Estimated by a model fitted to DFT

P4/mbm V3B2 (201) grown on I4/mmm Pt2Si (100) | ML-estimated r2SCAN+rVV10 | work of separation: 4.24 J/m^2
P63/mmc Tc (10-10) grown on Fm-3m Al (110) | ML-estimated r2SCAN+rVV10 | work of separation: 3.72 J/m^2
Fm-3m Pd (100) grown on P-3m1 Ta2C (01-11) | ML-estimated r2SCAN+rVV10 | work of separation: 4.35 J/m^2
Pm-3m BaMoO3 (110) grown on I4/mmm Bi2O2Se (103) | ML-estimated r2SCAN+rVV10 (remark: this method failed a lab check: work of separation) | work of separation: 1.44 J/m^2
Pnnm CuSe2 (101) grown on P63/mmc V2GaC (0001) | ML-estimated r2SCAN+rVV10 | work of separation: 3.91 J/m^2
Pt (001) coating on VB (111) | ML-estimated r2SCAN+rVV10 (remark: this method has passed no lab check, and failed one on pairs that react) | work of separation: 4.92 J/m^2
P63/mmc Zn(10-10) on Pmmm KAuO2(001) | ML-estimated r2SCAN+rVV10 (remark: this method failed a lab check: work of separation) | work of separation: 0.34 J/m^2
Fm-3m Pd(111) on Pm-3m Sr3BiN(110) | ML-estimated r2SCAN+rVV10 (remark: this method failed a lab check: work of separation) | work of separation: 1.52 J/m^2
I4/mcm Ta2Ni (110) grown on R-3c CaCO3 (0001) | ML-estimated r2SCAN+rVV10 (remark: this method failed a lab check: work of separation) | work of separation: 1.4 J/m^2
Fd-3m Si (111) grown on Cmcm La3TaO7 (110) | ML-estimated r2SCAN+rVV10 | work of separation: 1.77 J/m^2
P42/mnm MoO2 (100) grown on I41/amd CaCrO4 (110) | ML-estimated r2SCAN+rVV10 (remark: this method failed a lab check: work of separation) | work of separation: 0.44 J/m^2
Ima2 Ba2In2O5 (100) grown on Fm-3m CoO (100) | ML-estimated r2SCAN+rVV10 | work of separation: 1.22 J/m^2